Q: What does ML-r2SCAN+rVV10 give for C₁₇H₁₄INO (P2₁)?
A: The distance to the next conduction band is 0.00 eV.

Task: estimate the ML-r2SCAN result for Al₅Ca₃N₇ (Pnna).
Answer: distance to the next conduction band 0.12 eV